Surrogate-model predictions for known or invented materials.

With ML-hybrid DFT (HSE06), we obtain for LaGaOS2 (Pbcm) an estimated band gap of 3.01 eV.
Calculations on the copper palladium telluride CuPd$_2$Te$_2$ (C2) with ML-hybrid DFT (HSE06) yield an estimated band gap of 0.00 eV.
Calculations on Cs2Rb4Ti3Be3Cl18 (I4mm) with ML-hybrid DFT (HSE06) yield an estimated band gap of 2.33 eV.
With ML-hybrid DFT (HSE06), we obtain for the niobium gallium bismuth telluride Nb$_4$GaBiTe$_{11}$ (P4mm) an estimated band gap of 0.03 eV.
With ML-hybrid DFT (HSE06), we obtain for the rhodium tantalum oxide RhTa$_{14}$O$_{36}$ (Immm) an estimated band gap of 2.03 eV.
Calculations on Sm$_3$O$_3$(PO$_4$) (C2/m) with ML-hybrid DFT (HSE06) (remark: 4f levels left out) yield an estimated band gap of 5.89 eV.
Calculations on Np3Zn9FeBi2N9 (I4mm) with ML-hybrid DFT (HSE06) yield an estimated band gap of 0.06 eV.
Calculations on the magnesium zinc phosphide Mg$_2$ZnP$_2$ (Ibca) with ML-DD-r²SCANH with spin-orbit coupling yield an estimated band gap of 2.00 eV.
Calculations on Fe$_2$AsSe$_2$ (P6$_3$/mmc) with ML-hybrid DFT (HSE06) yield an estimated band gap of 0.00 eV.
Calculations on Ca6Ir6PtC2O9 (Pm) with ML-hybrid DFT (HSE06) yield an estimated band gap of 0.00 eV.
With ML-evGW0, we obtain for PbAl2S4 (I422) an estimated band gap of 3.75 eV.
With ML-hybrid DFT (HSE06), we obtain for GaAsSeS$_3$ (P1) an estimated band gap of 2.34 eV.